compound, space group, method, remark, result
Na4MnCo3O8, R-3m, ML-r2SCAN+U, -, estimated band gap 1.19 eV
"AgNbO₃/KSb₀.₇₅Ta₀.₂₅O₃ heterojunction, (001) orientation, at the in-plane lattice constant of K₀.₅Na₀.₅NbO₃", -, an ML model of a dielectric-dependent hybrid+SOC, this method failed a lab check, barrier height for electrons going from the first layer to the second layer -0.22 eV
(0001) Ru₁₃V₃ surface, R3̄m, ML-DFT-r2SCAN, -, surface energy per unit area 2.46 J m-2
(001) Pt₅HfSi surface, P4/mmm, ML-DFT-r2SCAN, -, surface energy per unit area 1.76 J m-2
Fm-3m LiF(100) on Fm-3m SrS(100), -, ML-r2SCAN+rVV10, this method failed a lab check, work of separation W_sep 0.33 J m-2
C2/m Hf₂Te(100) on an I4/mmm RbAgO(110) substrate, -, ML-r2SCAN+rVV10 with HSE06 band edges, this method failed a lab check, Φ_Bn 0.54 eV
ML BiOI/Sb(011̄2), -, ML-r2SCAN+rVV10, -, unrelaxed W_sep 0.27 J m-2
C₃H₄RbN₃OS₃, P1̄, ML-r2SCAN+rVV10, -, hole mass 5.8 m0
monolayer SnSe2 on Pt(100), -, ML-r2SCAN+rVV10 with HSE06 band edges, this method failed a lab check, Φ_Bn 0.16 eV
film of Pnma NaMgF₃(010) on F4̄3m BN(110), -, ML-r2SCAN+rVV10 with HSE06 band edges, -, barrier height for holes going from the film to the substrate -3.63 eV
AlFeCo12Pt6, P-1, ML-DFT-r2SCAN, -, rigidity modulus 82 GPa
Nb(110) on S-ended Ti2SC(0001) (211 MAX structure), -, ML-r2SCAN+rVV10, this method failed a lab check, work of separation W_sep 3.45 J m-2